Estimates, from a fitted model

Columns: ML-estimated elastic constant C11 [gigapascals]; ML-estimated enthalpy of formation [eV per atom]; ML-estimated room-temperature thermal conductivity [W/(m K)]
Ni-Pd compound Ni$_{0.7}$Pd$_{0.3}$ 242 -0.03 110
Ni3.04Al0.792Ga0.088Ta0.08 238 -0.39 20.4
magnesium phosphide MgP$_2$ 76 -0.53 7.2
cesium tungsten chloride Cs$_4$WCl$_8$ 21.9 -1.88 0.64
V-Cr compound V$_{0.9}$Cr$_{0.1}$ 258 -0.03 24.7
platinum antimonide Pt$_{0.9}$Sb$_{0.1}$ (#225) 305 -0.09 17.2
indium germanide In$_{0.92}$Ge$_{3.08}$ 93 0.03 19.9
RbCuI2Br5 14.4 -0.65 0.54
Ca$_3$Si$_3$Bi$_2$O$_{12}$ 165 -2.80 2.14
Nb-Fe compound Nb$_{7.23}$Fe$_{5.77}$ 294 -0.09 7.9
Na2TeBr6 (Fm-3m) 22.4 -1.02 0.484
Ag0.97Au0.03 128 0.00 361
In-Sn compound In$_{0.6}$Sn$_{0.4}$ 55 -0.03 28.8
ScTl2 95 -0.33 17.9
cesium magnesium zirconium oxide Cs$_{1.48}$Mg$_{1.56}$Zr$_{6.44}$O$_{16}$ 239 -3.54 2.08
rubidium zirconium manganese chloride Rb$_3$ZrMn$_3$Cl$_{13}$ 31.8 -1.94 0.71